Machine-learning estimates, not calculations

1. rhombohedral lanthanum aluminium oxide (space group R-3c), niobium–germanium complex (NbLa–GeLa): ML-estimated HSE06 (remark: shallow levels aren't counted) (4−/3−) transition level above the valence band 5.32 eV
2. monoclinic hafnium(IV) oxide (space group P21/c), nitrogen–scandium complex (N_i–Sc_Hf): estimated HSE06 (remark: shallow levels aren't counted) (0/+) donor level above the valence band 2.31 eV
3. AlN (aluminium nitride), tellurium–boron complex (TeN–BAl): ML-HSE06 (remark: shallow levels aren't counted) (0/+) donor level above the valence band 5.1 eV
4. c-diindium trioxide, sodium–vacancy complex (Na_i–V_O): ML-HSE06 (remark: shallow levels aren't counted) (2+/3+) triple donor level above the valence band 2.23 eV
5. h-boron nitride (space group P63/mmc), iron–carbon complex (Fe_i–C_N): ML-predicted HSE06 (remark: shallow levels aren't counted) (0/+) donor level above the valence band 2.52 eV
6. anatase (titanium(IV) oxide), sodium–fluorine complex (NaTi–FO): estimated HSE06 (remark: shallow levels aren't counted) (2−/0) transition level above the valence band 1.42 eV
7. cubic Y2O3 (space group Ia-3), Al on Y's site next to C on O's site: estimated HSE06 (remark: shallow levels aren't counted) (+/2+) double donor level above the valence band 3.41 eV
8. 4H-SiC (space group P63mc), Be on Si's site next to Pt on C's site: estimated HSE06 (remark: shallow levels aren't counted) (0/+) donor level above the valence band 0.85 eV
9. InP (indium monophosphide), sulfur–rhenium complex (SP–ReIn): ML-predicted HSE06 (remark: shallow levels aren't counted) (+/2+) double donor level above the valence band 0.5 eV
10. GaSb (gallium(III) antimonide), selenium–sulfur complex (SeSb–SSb): estimated HSE06 (remark: shallow levels aren't counted) (0/2+) transition level above the valence band 0.49 eV
11. low quartz (silicon(IV) oxide), strontium–arsenic complex (SrSi–AsSi): estimated HSE06 (remark: shallow levels aren't counted) (+/2+) double donor level above the valence band 0.62 eV
12. Si (elemental silicon), platinum–chlorine complex (PtSi–ClSi): ML-HSE06 (remark: shallow levels aren't counted) (+/2+) double donor level above the valence band 0.47 eV
13. hexagonal lanthanum sesquioxide (space group P-3m1), tantalum–aluminum complex (TaLa–AlLa): ML-HSE06 (remark: shallow levels aren't counted) (2−/−) double acceptor level above the valence band 5.05 eV
14. ZnO (zinc monoxide), scandium–silver complex (ScZn–AgZn): estimated HSE06 (remark: shallow levels aren't counted) (0/+) donor level above the valence band 0.72 eV
15. MgO (magnesium monoxide), gallium–bromine complex (GaO–BrO): ML-predicted HSE06 (remark: shallow levels aren't counted) (4+/6+) transition level above the valence band 0.93 eV
16. beta-trisilicon tetranitride, oxygen–yttrium complex (O_i–Y_Si): ML-HSE06 (remark: shallow levels aren't counted) (−/0) acceptor level above the valence band 1.04 eV
17. ZnSe (zinc monoselenide), chlorine–tin complex (Cl_i–Sn_Zn): ML-HSE06 (remark: shallow levels aren't counted) (−/+) transition level above the valence band 1.94 eV
18. InGaZnO4 (indium gallium zinc oxide) (space group P2/m), vacancy–iron complex (VO–FeZn), an ordered alloy: ML-estimated HSE06 (remark: shallow levels aren't counted) (0/2+) transition level above the valence band 2.55 eV
19. GaAs (gallium monoarsenide), tantalum–copper complex (TaGa–CuGa): ML-predicted HSE06 (remark: shallow levels aren't counted) (−/0) acceptor level above the valence band 1.11 eV
20. zircon-type hafnium(IV) silicate, yttrium–magnesium complex (YHf–MgSi): ML-estimated HSE06 (remark: shallow levels aren't counted) (−/0) acceptor level above the valence band 0.96 eV
21. diamond-cubic Ge (space group Fd-3m), interstitial Co next to interstitial Cu: ML-predicted HSE06 (remark: shallow levels aren't counted) (0/2+) transition level above the valence band 0.65 eV
22. C (space group Fd-3m), P on C's site next to interstitial Cl: ML-estimated HSE06 (remark: shallow levels aren't counted) (0/+) donor level above the valence band 2.95 eV
23. Cu2O (space group Pn-3m), interstitial F next to interstitial F: ML-estimated HSE06 (remark: shallow levels aren't counted) (2−/0) transition level above the valence band 1.21 eV